compound  symmetry  system  method  remark  result
Ir8Au5B4  Cmmm  (150) surface  ML-r2SCAN  -  surface energy γ 1.6 J/m2
amorphous Ga32As41Te27  -  -  ML-r2SCAN  a learned potential made the glass  ε(0) 17
Bi2O2(SO3)  Pc  -  ML-r2SCAN  -  B0 44 GPa
Sn6Ge3Sb2O21  P6_3/m, no. 176  -  ML-r²SCAN+rVV10  without LO-TO splitting  highest-frequency Γ mode without LO–TO splitting 915 cm⁻¹
AuGeAs  C2  O on As's site  ML-HSE06  further charges may be stable  transition level ε(+1/0) measured from the VBM 0.4 eV
Al2YLuO6  Pmn2_1, no. 31  missing O atom  ML-DD-RSH-CAM  further charges may be stable  acceptor ionization energy (0/-1) 7.5 eV
Ga(IO3)3  P63  -  ML-HSE06+D3  -  E_form -0.5 eV/atom
GeSe  Pnma  neutral Ge vacancy, Ge-rich  ML-r²SCAN+rVV10  -  formation enthalpy 1.3 eV
Sc4La6Te5O30  P-1, no. 2  -  ML-r2SCAN  -  electron effective mass 1.0 mₑ
B2PS  P-3m1  interstitial S, in the growth that favours it most  ML-r²SCAN with HSE06 band edges  further charges may be stable  defect formation energy at mid-gap 3.6 eV
In3Li3SiTe4S4  P-4, no. 81  -  ML-r²SCAN+rVV10  -  B0 30 GPa
W3VKO12  R-3, no. 148  -  ML-HSE06  -  predicted band-gap energy 3.1 eV
amorphous Hf42Zr35Cu23 oxide  -  -  ML-r²SCAN+rVV10  a learned potential made the glass  ΔEf -3.3 eV/atom
I41/amd Mo2N(101) on P4mm BaTiO3(100)  -  -  ML-r²SCAN+rVV10  this method failed a lab check  interface separation energy 3.1 J/m2
a-S75Si25  -  -  ML-r²SCAN+D3  a learned potential made the glass  predicted band gap excluding tail states 3.0 eV
Sn(100)/Ru-terminated RuSi(111) stack  -  -  ML-r²SCAN+rVV10  this method failed a lab check  work of interfacial separation per unit area 2.0 J/m2
Ga3In3SiS8  P4_222, no. 93  -  ML-HSE06  -  predicted band-gap energy 1.2 eV
BeAl2SnAs4  I-42m  (110) surface  ML-r²SCAN+rVV10  -  valence band maximum below the vacuum level 5.4 eV
CaGeF6  Fm-3m, no. 225  -  ML-r2SCAN  -  effective hole mass 7 mₑ
Li3PO4  Pmn21  Sc on Li's site  ML-HSE06  further charges may be stable  transition level ε(+1/0) measured from the VBM 6.1 eV
(111)-oriented In3Ga surface  Pm-3m, no. 221  -  ML-r2SCAN  -  work function Φ 3.9 eV
ZnSi3Ag2Se2S6  P21/c  -  ML-r²SCAN and r²SCAN+rVV10  -  optical permittivity ε_opt 5.3
Zr3Mg4GeO12  Pm, no. 6  -  ML-HSE06  -  predicted band-gap energy 5.6 eV
USiSe2O11  C2/c, no. 15  -  ML-DD-r²SCANH with spin-orbit coupling  -  predicted band-gap energy 6.6 eV
(10-14)-oriented Be3ZnSe4 surface  R3m, no. 160  -  ML-r2SCAN  -  valence band maximum below the vacuum level 6.0 eV
a-Al0.6Be0.4O1.3 on a ML WS2 substrate  -  -  ML-r²SCAN with hybrid band edges  a learned potential made the glass; this method failed a lab check  conduction band discontinuity (Al0.6Be0.4O1.3 relative to WS2) 2.4 eV
HfRh3/AlGaSb2(001) interface  -  -  ML-r²SCAN with HSE06 band edges  this method failed a lab check  Schottky barrier to the conduction band 0.6 eV
tetragonal YB4(001) on top of hexagonal ZnO(10-10)  -  -  ML-r²SCAN+rVV10 with HSE06 band edges  this method failed a lab check  Schottky barrier to the conduction band -0.1 eV
Rh4Al8Nb4Zr3  P2/m, no. 10  -  ML-r2SCAN  -  rigidity modulus 84 GPa
Ti6C2O2N  C2/m, no. 12  -  ML-r2SCAN  -  B0 216 GPa
Bi2Au2SmLi  P-3m1, no. 164  -  ML-r2SCAN  -  B0 64 GPa
Sc2Ni3Al5  Cmc21  -  ML-r2SCAN  -  E_form -0.6 eV/atom